Rough figures, taken from calculations and perturbed at random

With approximate HSE06, we obtain for the hydrogen–carbon complex (H_{i}–C_{O}) in monoclinic zirconium oxide (remark: C_O–H_i(+7) may not be converged; C_O(+6) may not be converged) a pairing energy (Fermi level at the host's own trapped hole's level, energy released on pairing) of -0.32 eV. Calculations on the selenium–vacancy pair moving on the sulfur sublattice in tungsten disulphide (space group P6_3/mmc) (bulk 2H, charge state 0) with approximate r2SCAN (remark: At the highest saddle the closed shell isn't the lowest electronic state; If the spin changes on the way, to 2 unpaired electrons, the barrier in r2SCAN could be as low as 3.18 eV; If the spin changes on the way, to 2 unpaired electrons, the barrier in HSE06 could be as low as 3.23 eV) yield a ΔE_m for migration in the (0 0 1) plane of 2.64 eV. With approximate HSE06, we obtain for the silicon–hafnium complex (Si_{Al}–Hf_{Al}) in theta-aluminium oxide a (2+/0) CTL above the VBM of 4.84 eV. With approximate HSE06, we obtain for the tungsten–strontium complex (W_{Hf}–Sr_{Hf}) in HZO (space group Pc) (an ordered alloy) a pairing energy (Sr_{Hf}[2−] + W_{Hf}[0] → (Sr_{Hf}-W_{Hf})[2−], energy released on pairing) of 0.15 eV.